Estimated by a model fitted to DFT

anatase TiO2 (space group I41/amd), nearest-neighbor Mo_Ti–In_Ti pair
functional: surrogate HSE
binding energy for Fermi level at the host's own trapped hole's level (positive = bound): -0.09 eV

C (space group Fd-3m), nearest-neighbor N_i–Fe_C pair
functional: ML-HSE
binding energy for (Fe_C–N_i) (q = -1) from Fe_C (q = 0) + N_i (q = -1) (positive = bound): 2.56 eV

o-HfO2 (space group Pca21), nearest-neighbor P_Hf–Al_Hf pair
functional: ML-estimated HSE
binding energy for (Al_Hf–P_Hf) (q = +2) from Al_Hf (q = +1) + P_Hf (q = +1) (positive = bound): 0.72 eV

low quartz (SiO2), nearest-neighbor Sr_Si–C_O pair
functional: estimated HSE
binding energy for (C_O–Sr_Si) (q = -2) from C_O (q = 0) + Sr_Si (q = -2) (positive = bound): 0.29 eV

2H-MoS2 (space group P63/mmc), nearest-neighbor Ta_Mo–Mg_Mo pair
functional: ML-HSE
binding energy for neutral pair from neutral constituents (positive = bound): 0.4 eV

AlN, nearest-neighbor Ti_Al–Cl_N pair
functional: surrogate HSE
binding energy for (Cl_N–Ti_Al) (q = +1) from Cl_N (q = +1) + Ti_Al (q = 0) (positive = bound): 1.76 eV

AlAs, pair made of a vanadium interstitial defect and tin at the aluminum position
functional: surrogate HSE
binding energy for (Sn_Al–vanadium_i) (q = +2) from Sn_Al (q = +1) + vanadium_i (q = +1) (positive = bound): -0.26 eV

GaAs, nearest-neighbor Zn_Ga–F_As pair
functional: ML-estimated HSE
binding energy for (F_As–Zn_Ga) (q = +1) from F_As (q = +2) + Zn_Ga (q = -1) (positive = bound): 1.11 eV

ordered Hf0.5Zr0.5O2 (space group Pc), nearest-neighbor N_i–Al_Hf pair, an ordered alloy
functional: surrogate HSE
binding energy for neutral pair from neutral constituents (positive = bound): 2.52 eV

theta-Al2O3, nearest-neighbor N_i–Be_i pair
functional: ML-HSE
binding energy for (Be_i–N_i) (q = +3) from Be_i (q = +2) + N_i (q = +1) (positive = bound): -0.99 eV

bixbyite In2O3 (space group Ia-3), nearest-neighbor V_O–Mo_In pair
functional: ML-predicted HSE
binding energy for (Mo_In–V_O) (q = +4) from Mo_In (q = +2) + V_O (q = +2) (positive = bound): -1.27 eV

cubic CeO2, nearest-neighbor Se_O–Sc_Ce pair
functional: surrogate HSE
binding energy for neutral pair from neutral constituents (positive = bound): 1.35 eV

monoclinic ZrO2 (space group P21/c), Ba on Zr's site next to interstitial F
functional: ML-HSE
binding energy for (Ba_Zr–F_i) (q = -1) from Ba_Zr (q = 0) + F_i (q = -1) (positive = bound): 1.86 eV

rhombohedral perovskite LaAlO3, nearest-neighbor H_i–Nb_Al pair
functional: ML-HSE
binding energy for neutral pair from neutral constituents (positive = bound): 2.22 eV

CuAu-I ordered In0.5Ga0.5As (space group P-4m2), nearest-neighbor P_In–Al_Ga pair, an ordered alloy
functional: estimated HSE
binding energy for (Al_Ga–P_In) (q = +2) from Al_Ga (q = 0) + P_In (q = +2) (positive = bound): 0.02 eV

Si, nearest-neighbor Cu_i–Cl_i pair
functional: estimated HSE
binding energy for p-type limit, E_F = E_v (positive = bound): -0.06 eV